Surrogate-model predictions

Crystal & Functional & Remark & Work of separation [J/m²] \\
\hline
P63/mmc Sr(0001) on Fd-3m NdPt2(100) & ML-r²SCAN+rVV10 & - & 2.2 \\
tetragonal Sn(100) covered by cubic LaS(100) & ML-r²SCAN+rVV10 & - & 1.52 \\
orthorhombic Co$_{2}$Si(100) covered by TaN(11$\bar{2}$0) [P$\bar{6}$m2] & ML-r²SCAN+rVV10 & - & 4.23 \\
tetragonal MgGeP$_{2}$(100) covered by tetragonal ZrH$_{2}$(101) & ML-r²SCAN+rVV10 & this method failed a lab check: work of separation & 1.9 \\
Pm-3m PrMg(100) on P63/mmc NiSb(10-10) & ML-r²SCAN+rVV10 & - & 2.54 \\
tetragonal TaNi$_{2}$(110) covered by hexagonal Nb$_{2}$AlC(0001) & ML-r²SCAN+rVV10 & - & 5.23 \\
cubic Li(111) covered by cubic NdPt$_{2}$(111) & ML-r²SCAN+rVV10 & - & 2.35 \\
Ni(111)/anti-anatase-structured Mo$_{2}$N(100) & ML-r²SCAN+rVV10 & this method has passed no lab check, and failed one on pairs that react & 3.77 \\
Nb(110)/β-NaFeO2-structured LiGaO$_{2}$(100) & ML-r²SCAN+rVV10 & this method failed a lab check: a work of adhesion's change between two substrates & 2.43 \\
cubic MnS(100) covered by cubic BeSe(100) & ML-r²SCAN+rVV10 & - & 1.02 \\
hexagonal MoSe$_{2}$(0001) covered by rhombohedral Sb$_{2}$Te$_{3}$(0001) & ML-r²SCAN+rVV10 & - & 0.27 \\
monoclinic SrBi$_{2}$O$_{4}$(100) covered by TaN(11$\bar{2}$0) [P$\bar{6}$2m] & ML-r²SCAN+rVV10 & this method failed a lab check: work of separation & 0.48 \\
P6/mmm NbAu2(10-10) on Pm-3m NbIr3(100) & ML-r²SCAN+rVV10 & - & 6.12 \\
Pd(111) on LaInO3(001) (orthorhombic perovskite structure) & ML-r²SCAN+rVV10 & this method failed a lab check: a work of adhesion's change between two substrates & 1.68 \\
orthorhombic ZnSiN$_{2}$(100) covered by rhombohedral Th$_{3}$N$_{4}$(01$\bar{1}$5) & ML-r²SCAN+rVV10 & - & 1.88 \\
Fm-3m ScSb(100) on Pm-3m YPd3(110) & ML-r²SCAN+rVV10 & - & 2.6 \\
Re(0001)/SiC(110) (zinc blende type) & ML-r²SCAN+rVV10 & this method failed its lab check & 4 \\
Ti(0001)/TiAl-terminated antiperovskite-structured Ti$_{3}$AlC(001) & ML-r²SCAN+rVV10 & this method has passed no lab check, and failed one on pairs that react & 3.58 \\
trigonal Sm$_{2}$O$_{2}$S(0001) covered by rhombohedral Bi$_{3}$Se$_{4}$(0001) & ML-r²SCAN+rVV10 & this method failed a lab check: work of separation & 0.43 \\
monoclinic NbSe$_{3}$(10$\bar{1}$) covered by cubic NbN(100) & ML-r²SCAN+rVV10 & - & 0.92 \\
tetragonal Mo$_{5}$Si$_{3}$(110) covered by hexagonal NbAu$_{2}$(11$\bar{2}$0) & ML-r²SCAN+rVV10 & - & 3.9 \\
Fm-3m Ir(111) on P4/nmm PrOBr(001) & ML-r²SCAN+rVV10 & this method failed a lab check: work of separation & 0.51 \\
tetragonal Cs$_{2}$HgO$_{2}$(110) covered by trigonal HfS$_{2}$(0001) & ML-r²SCAN+rVV10 & - & 0.29 \\
cubic Ag(111) covered by hexagonal ZrB$_{2}$(11$\bar{2}$0) & ML-r²SCAN+rVV10 & - & 2.37 \\
cubic ScPt(110) covered by hexagonal HfB$_{2}$(10$\bar{1}$1) & ML-r²SCAN+rVV10 & - & 2.93 \\
tetragonal RuIn$_{3}$(101) covered by cubic ScF$_{3}$(110) & ML-r²SCAN+rVV10 & - & 0.46 \\
tetragonal TiAl(101) covered by cubic Cu(100) & ML-r²SCAN+rVV10 & - & 3.69 \\
cubic Co$_{2}$FeAl(100) covered by cubic PaN(100) & ML-r²SCAN+rVV10 & - & 4.09 \\
hexagonal CaAgP(10$\bar{1}$0) covered by orthorhombic PtSi(101) & ML-r²SCAN+rVV10 & this method failed a lab check: work of separation & 2.11 \\
orthorhombic ZrSi$_{2}$(001) covered by tetragonal TiAl$_{3}$(112) & ML-r²SCAN+rVV10 & - & 2.73 \\
orthorhombic CdP$_{2}$(010) covered by HfO$_{2}$(100) [Pca2$_{1}$] & ML-r²SCAN+rVV10 & - & 0.68 \\
Au(001)/N-terminated antiperovskite-structured Ti$_{3}$AlN(001) & ML-r²SCAN+rVV10 & this method has passed no lab check, and failed one on pairs that react & 2.7 \\